Surrogate-model predictions

beryllium (0001) (P63/mmc) on a vanadium nitride (100) (Fm-3m) substrate by ML-estimated r2SCAN+rVV10 => work of separation 1.86 J/m²
Pm-3m ScPd3(100) on Pmc21 AlInN2(100) [wurtzite (11-20)] by ML-estimated r2SCAN+rVV10 (remark: this method failed a lab check: work of separation) => work of separation 3.67 J/m²
silicon nitride (10-10) (P63/m) on an aluminum fluoride (11-20) (R-3c) substrate by ML-estimated r2SCAN+rVV10 => work of separation 0.75 J/m²
CaGeN2 (110) (I-42d) on a Ta3I7 (001) (Cmce) substrate by ML-estimated r2SCAN+rVV10 => work of separation 0.28 J/m²
sodium tetrafluoroaluminate (010) (Cmcm) on a scandium tantalate (110) (P2/c) substrate by ML-estimated r2SCAN+rVV10 => work of separation 1.11 J/m²
YCuS2 (100) (Pnma) on a Ca2AsI (10-14) (R-3m) substrate by ML-estimated r2SCAN+rVV10 => work of separation 0.49 J/m²
Ti3AlC (111) (Pm-3m) on a Nb5N6 (0001) (P63/mcm) substrate by ML-estimated r2SCAN+rVV10 => work of separation 2.43 J/m²
cerium (111)/divanadium carbide (111) by ML-estimated r2SCAN+rVV10 (remark: this method has passed no lab check, and failed one on pairs that react) => work of separation 3.27 J/m²
Pm-3m HoTl(111) on Pm-3m MgAg(111) by ML-estimated r2SCAN+rVV10 => work of separation 1.95 J/m²
Zr3AlN (010) (Cmcm) on a CaZn2P2 (0001) (P-3m1) substrate by ML-estimated r2SCAN+rVV10 (remark: this method failed a lab check: work of separation) => work of separation 2.64 J/m²
ThRh3 (100) (Pm-3m) on a ruthenium disulfide (100) (Pa-3) substrate by ML-estimated r2SCAN+rVV10 (remark: this method failed a lab check: work of separation) => work of separation 3.06 J/m²
Fm-3m TbAs(100) on I41/amd WB(001) by ML-estimated r2SCAN+rVV10 => work of separation 1.95 J/m²
Cmcm NbB(010) on I4/mmm Ba2SnO4(001) by ML-estimated r2SCAN+rVV10 (remark: this method failed a lab check: work of separation) => work of separation 1.32 J/m²
arsenic (0001) (R-3m) on a Ca4P2O (001) (I4/mmm) substrate by ML-estimated r2SCAN+rVV10 (remark: this method failed a lab check: work of separation) => work of separation 0.53 J/m²
Pnma PdGe(101) on Im-3m Ir3Ge7(100) by ML-estimated r2SCAN+rVV10 => work of separation 1.92 J/m²
barium titanate (100) (Amm2) on a thallium bromide (110) (Pm-3m) substrate by ML-estimated r2SCAN+rVV10 => work of separation 0.6 J/m²
calcium (111) (Fm-3m) on a lead (100) (Fm-3m) substrate by ML-estimated r2SCAN+rVV10 => work of separation 1.37 J/m²
titanium aluminum carbide 312 (0001) (P63/mmc) on a niobium ditelluride (20-1) (C2/m) substrate by ML-estimated r2SCAN+rVV10 => work of separation 2.43 J/m²
titanium carbide (100) (Fm-3m) on a Ti4O5 (001) (I4/m) substrate by ML-estimated r2SCAN+rVV10 => work of separation 2.31 J/m²
P42/mnm MoO2(100) on Cmc21 Si2N2O(100) by ML-estimated r2SCAN+rVV10 (remark: this method failed a lab check: work of separation) => work of separation 3.59 J/m²
erbium (0001) (P63/mmc) on a sodium sulfide (111) (Fm-3m) substrate by ML-estimated r2SCAN+rVV10 (remark: this method failed a lab check: work of separation) => work of separation 0.62 J/m²
copper disulfide (100) (Pa-3) on a CuAu3 (100) (Pm-3m) substrate by ML-estimated r2SCAN+rVV10 => work of separation 1.56 J/m²
Mn2Au (001) (I4/mmm) on a MgAu (111) (Pm-3m) substrate by ML-estimated r2SCAN+rVV10 => work of separation 2.41 J/m²
RbHoS2 (10-14) (R-3m) on a germanium (110) (Fd-3m) substrate by ML-estimated r2SCAN+rVV10 => work of separation 0.64 J/m²